None of the values below was calculated or measured; each is a machine-learned estimate of what the named method would yield. Some random noise has been added.

With ML-r²SCAN, the bulk-to-interface transfer energy (dopant energy at the best interface site minus that in the semiconductor) for Ti3Rh5 on Si (111) with N on a host lattice site at the interface (remark: an idealized interface) is -2.1 eV.
Q: What is the ML-HSE06 binding energy of the complex (positive means attraction) for neutral pair from neutral constituents for Cu on C's site next to interstitial Zr in C (Fd-3m)? A: 5.61 eV.
For the complex formed by carbon substituting for arsenic and a tantalum interstitial in zinc-blende GaAs (#216), we find the ML-HSE06 association energy (positive if bound) for neutral defects to be 1.88 eV.
For a system consisting of a nearest-neighbor Zr_{Ga}–W_{i} pair in beta-gallium oxide (C2/m), the ML-HSE06 binding energy (positive if they attract) (between neutral defects) is -0.3 eV.
For zinc blende-type SiC (110) covered first with H impurities at 1.2e15 cm⁻² and then with Au (111) (remark: this method failed its lab check), the ML-r2SCAN+rVV10 work of separation (relaxed separated slabs minus the joined interface, per unit area, with the impurity on its preferred side) is about 0.26 J/m^2.
ML-r²SCAN predicts the work of separation after relaxation for the Nb (110)/YB-ended YB2 (11-21) boundary decorated with Mg at an areal density of 10.4 nm^-2 (remark: not checked against measurements) to be about 1.9 J/m^2.
For the impurity-modified work of separation of Cu (111) in contact with TaSi2 (0001) across an interface containing S at 0.15 monolayer coverage (remark: not checked against measurements), ML-r²SCAN yields 1.82 J/m^2.
This section concerns the first-neighbour pair formed by an added Cl atom on top of the layer and the As-on-S substitution in single-layer WS2, whose binding energy (drop in energy from two distant neutral defects to one neutral pair) in ML-HSE06 is 1.81 eV.
